A fitted model's guesses for real and hypothetical materials (not first-principles results):

Calculations on Zr$_{14}$Cu$_4$Ru$_3$Rh$_3$ in #164 with ML-r2SCAN meta-GGA yield a stiffness matrix element C$_{44}$ of 46.3 GPa.
With ML-r²SCAN+rVV10, we obtain for InSiS in R3m a stiffness matrix element C$_{44}$ of 10.7 GPa.
Calculations on Ti$_6$Nb$_4$Cu$_3$Pd$_9$W$_3$ in #38 with ML-r2SCAN meta-GGA yield a stiffness matrix element C$_{44}$ of 68.4 GPa.
With ML-r2SCAN meta-GGA, we obtain for YGa2Cu2Au in I4/mmm a stiffness matrix element C$_{44}$ of 42.4 GPa.
Calculations on Y6GeAs2Se3 in C2/m with ML-r²SCAN+rVV10 yield a stiffness matrix element C$_{44}$ of 72.2 GPa.
Calculations on Ba$_2$NiMgSn$_2$ in #187 with ML-r2SCAN meta-GGA yield a stiffness matrix element C$_{44}$ of 19.2 GPa.
Calculations on Ta$_2$Al$_2$OsRu in #44 with ML-r2SCAN meta-GGA yield a stiffness matrix element C$_{44}$ of 128.6 GPa.
Calculations on Mn$_2$Fe$_5$Co$_{12}$Ge$_2$ in #187 with ML-r2SCAN meta-GGA yield a stiffness matrix element C$_{44}$ of 73.0 GPa.
With ML-r2SCAN meta-GGA, we obtain for Y$_3$PbC in #221 a stiffness matrix element C$_{44}$ of 57.7 GPa.
With ML-r2SCAN meta-GGA, we obtain for Na$_2$Tb$_2$TeS$_3$O$_{16}$ in #9 a stiffness matrix element C$_{44}$ of 31.6 GPa.
Calculations on Ru$_3$Ga in #65 with ML-r2SCAN meta-GGA yield a stiffness matrix element C$_{44}$ of 142.6 GPa.
Calculations on ZnInSn$_2$ in #122 with ML-r²SCAN+rVV10 yield a stiffness matrix element C$_{44}$ of 13.1 GPa.